Q: What does ML-r2SCAN+U give for AgPtCrO4 in Imma (temp. 300 K)?
A: The isotopically pure lattice thermal conductivity is 7.1 W/m·K.

Task: estimate the ML-r2SCAN result for NiSn2O5 in Pm (temp. 300 K).
Answer: isotopically pure lattice thermal conductivity 12.8 W/m·K

Task: estimate the ML-r2SCAN+rVV10 result for Cs2MnSiTe4 in P2_1 (temp. 300 K).
Answer: isotopically pure lattice thermal conductivity 0.33 W/m·K

Task: estimate the ML-r2SCAN+rVV10 result for Tl3SrBiTe4 in Cm.
Answer: mean κ_lat at room temperature with no phonon–isotope scattering (r2SCAN phonon BTE) 0.44 W/m·K

Q: What does ML-r2SCAN give for CH2HgN5 in P2_1/c (temp. 300 K)?
A: The isotopically pure lattice thermal conductivity is 1.26 W/m·K.

Task: estimate the ML-r2SCAN result for SrNbO2N in Pmc2_1 (temp. 300 K).
Answer: isotopically pure lattice thermal conductivity 3.9 W/m·K

Q: What does ML-r2SCAN give for Ca2ZrO4 in Pnnm?
A: The mean κ_lat at room temperature with no phonon–isotope scattering (r2SCAN phonon BTE) is 7.8 W/m·K.

Q: What does ML-r2SCAN give for PdAu2F8 in P21/c (at 300 K)?
A: The isotopically pure lattice thermal conductivity is 1.70 W/m·K.

Task: estimate the ML-r2SCAN result for HgIn2O4 in P4_122 (temp. 300 K).
Answer: isotopically pure lattice thermal conductivity 3.8 W/m·K

Task: estimate the ML-r2SCAN+D4 result for ordered Ge2.5Si3.5P in P3m1 (temperature: 300).
Answer: mean κ_lat at room temperature with no phonon–isotope scattering (r2SCAN phonon BTE) 64 W/m·K

Q: What does ML-r2SCAN give for K2BiNbO6 in R-3 (temp. 300 K)?
A: The isotopically pure lattice thermal conductivity is 3.3 W/m·K.

Task: estimate the ML-r2SCAN result for HgIrF6 in R-3.
Answer: mean κ_lat at room temperature with no phonon–isotope scattering (r2SCAN phonon BTE) 1.60 W/m·K

Q: What does ML-r2SCAN+rVV10 give for NaYZrS4 in P-3m1?
A: The mean κ_lat at room temperature with no phonon–isotope scattering (r2SCAN phonon BTE) is 3.6 W/m·K.

Q: What does ML-r2SCAN give for RbEuBi in P4/nmm?
A: The mean κ_lat at room temperature with no phonon–isotope scattering (r2SCAN phonon BTE) is 1.07 W/m·K.

Task: estimate the ML-r2SCAN+rVV10 result for Si3As4 in P-43m.
Answer: mean κ_lat at room temperature with no phonon–isotope scattering (r2SCAN phonon BTE) 22.1 W/m·K

Q: What does ML-r2SCAN give for NdY3(BO3)4 in R32?
A: The mean κ_lat at room temperature with no phonon–isotope scattering (r2SCAN phonon BTE) is 1.74 W/m·K.

Task: estimate the ML-r2SCAN+rVV10 result for Na3BiSe3 in R3c (temp. 300 K).
Answer: isotopically pure lattice thermal conductivity 0.63 W/m·K

Q: What does ML-r2SCAN give for LuGaV2O8 in I-4m2 (at 300 K)?
A: The isotopically pure lattice thermal conductivity is 3.4 W/m·K.

Q: What does ML-r2SCAN give for BaEr2S4 in P2_1/c (temp. 300 K)?
A: The isotopically pure lattice thermal conductivity is 1.76 W/m·K.

Task: estimate the ML-r2SCAN+U result for Sr4Be2Fe3As3O18 in Cc (temp. 300 K).
Answer: isotopically pure lattice thermal conductivity 1.87 W/m·K

Q: What does ML-r2SCAN give for pyrochlore Er2Pt2O7 (temperature: 300)?
A: The mean κ_lat at room temperature with no phonon–isotope scattering (r2SCAN phonon BTE) is 16.5 W/m·K.

Q: What does ML-r2SCAN+rVV10 give for Y2Mg3P4 in P-6m2 (temperature: 300)?
A: The mean κ_lat at room temperature with no phonon–isotope scattering (r2SCAN phonon BTE) is 5.3 W/m·K.

Task: estimate the ML-r2SCAN result for Ra3CaSn2O6 in P-3m1 (temp. 300 K).
Answer: isotopically pure lattice thermal conductivity 2.49 W/m·K

Q: What does ML-r2SCAN+rVV10 give for Sc4C3 in I-43d?
A: The mean κ_lat at room temperature with no phonon–isotope scattering (r2SCAN phonon BTE) is 12.2 W/m·K.

Q: What does ML-r2SCAN give for Ag2SnCl6 in R-3?
A: The mean κ_lat at room temperature with no phonon–isotope scattering (r2SCAN phonon BTE) is 0.56 W/m·K.

Q: What does ML-r2SCAN give for CuTeF6 in P-1 (temp. 300 K)?
A: The isotopically pure lattice thermal conductivity is 1.87 W/m·K.

Q: What does ML-r2SCAN give for BaPdO2 in P42/mmc (temperature: 300)?
A: The mean κ_lat at room temperature with no phonon–isotope scattering (r2SCAN phonon BTE) is 7.3 W/m·K.

Task: estimate the ML-r2SCAN result for Li2MnWO6 in R3 (temp. 300 K).
Answer: isotopically pure lattice thermal conductivity 9.0 W/m·K

Task: estimate the ML-r2SCAN result for Rb2TbGaSi4O12 in C2/c (temp. 300 K).
Answer: isotopically pure lattice thermal conductivity 2.13 W/m·K

Task: estimate the ML-r2SCAN result for K2ZrTe3 in P21/c (temperature: 300).
Answer: mean κ_lat at room temperature with no phonon–isotope scattering (r2SCAN phonon BTE) 0.51 W/m·K

Task: estimate the ML-r2SCAN result for TiFeOsSi in F-43m (temp. 300 K).
Answer: isotopically pure lattice thermal conductivity 28.8 W/m·K

Task: estimate the ML-r2SCAN result for FrCs7Mg4F16 in I4/mmm (temp. 300 K).
Answer: isotopically pure lattice thermal conductivity 1.19 W/m·K